1. triclinic KMgGaHg2Te5 (space group P-1, #2), gallium-on-mercury antisite defect (Ga_Hg): ML-r²SCAN+rVV10 with HSE06 band edges (remark: further charges may be stable) trap level Et − Ev (+1/0) 1.24 eV
2. monoclinic SrSi7N10 (space group Pc, #7), nitrogen vacancy (V_N): ML-r²SCAN with HSE06 band edges (remark: further charges may be stable) trap level Et − Ev (+1/0) 3.07 eV
3. MnTi on amorphous SiO2: ML-r2SCAN (remark: a learned potential made the glass) unrelaxed W_sep 2.62 J/m2
4. a-SiO2/(Ga,Nb)Ox/a-HfO2 (Ga:Nb = 50:50 in the interlayer): ML-r2SCAN (remark: a learned potential made the glass; this method failed a lab check; the HfO2 is largely crystalline) Vth change 0.001 V
5. ZrRu on ZnO(000-1): ML-r2SCAN interface energy per unit area -1.82 J/m2
6. In0.4375Ga0.5625As0.4375Sb0.5625/InP0.875As0.125 heterojunction, coherently strained to (001)-oriented In0.0625Al0.9375Sb: ML-HSE06+SOC (remark: this method failed a lab check) barrier height for holes going from In0.4375Ga0.5625As0.4375Sb0.5625 to InAs0.125P0.875 0.52 eV
7. a-P6Te32Se62: ML-r²SCAN+rVV10 (remark: a learned potential made the glass) modulus of elasticity in tension 15.2 GPa
8. (11-22)-oriented hexagonal ThZn46Ge5 surface (space group P-6m2, #187): ML-r2SCAN WF 4.23 eV